Approximate values from a learned model for real and hypothetical materials:

With ML-r2SCAN, quasi-harmonic to first order, we obtain for Al₆In₃GaN₁₀ in P6₃mc, hexagonal a r2SCAN-calculated average linear thermal expansivity at T = 300 K of 3.6 ppm/K.
With ML-r2SCAN, quasi-harmonic to first order, we obtain for Zr₃NbC₄ in R3̄m, rhombohedral a r2SCAN-calculated average linear thermal expansivity at T = 300 K of 6.1 ppm/K.
With ML-r2SCAN meta-GGA, we obtain for CsTl₃Se₂ in C2/m, monoclinic an αV/3 at 300 K of 26.1 ppm/K.
Calculations on ZrSnSiO6 in C2/m with ML-r2SCAN, quasi-harmonic to first order yield a r2SCAN-calculated average linear thermal expansivity at T = 300 K of 3.5 ppm/K.
Calculations on TlCu₁₅Si₃ in P3̄m1, trigonal with ML-r2SCAN, quasi-harmonic to first order yield a r2SCAN-calculated average linear thermal expansivity at T = 300 K of 18.2 ppm/K.
Calculations on ZnMg₁₅O₁₆ in Cmmm, orthorhombic with ML-r2SCAN, quasi-harmonic to first order yield a r2SCAN-calculated average linear thermal expansivity at T = 300 K of 10.7 ppm/K.
Calculations on Cu3V2O8 in Cmc21 with ML-r2SCAN+U yield an αV/3 at 300 K of 8.0 ppm/K.
With ML-r2SCAN, quasi-harmonic to first order, we obtain for Li₄YTaGeH₂O₉ in P2₁, monoclinic a r2SCAN-calculated average linear thermal expansivity at T = 300 K of 12.6 ppm/K.
Calculations on Ge₈TeO₇ in P3, trigonal with ML-r2SCAN+rVV10 yield an αV/3 at 300 K of 11.5 ppm/K.
Calculations on Zr₄Al₃ in P6/mmm, hexagonal with ML-r2SCAN, quasi-harmonic to first order yield a r2SCAN-calculated average linear thermal expansivity at T = 300 K of 8.0 ppm/K.
With ML-r2SCAN meta-GGA, we obtain for Ti₄InC₃ in P6₃/mmc, hexagonal an αV/3 at 300 K of 6.7 ppm/K.
With ML-r2SCAN, quasi-harmonic to first order, we obtain for Mg2Pd3Al9 in Pm-3m a r2SCAN-calculated average linear thermal expansivity at T = 300 K of 12.7 ppm/K.
With ML-r2SCAN+U, we obtain for Zn₂GeO₄ in Fd3̄m, cubic an αV/3 at 300 K of 8.0 ppm/K.
With ML-r2SCAN, quasi-harmonic to first order, we obtain for Mo₂GaN in P6₃/mmc, hexagonal a r2SCAN-calculated average linear thermal expansivity at T = 300 K of 8.7 ppm/K.
Calculations on La7In3Co2Si2Rh3 in Pmmm with ML-r2SCAN, quasi-harmonic to first order yield a r2SCAN-calculated average linear thermal expansivity at T = 300 K of 10.8 ppm/K.
With ML-r2SCAN, quasi-harmonic to first order, we obtain for Ba3LuGaSO5 in Cm a r2SCAN-calculated average linear thermal expansivity at T = 300 K of 11.8 ppm/K.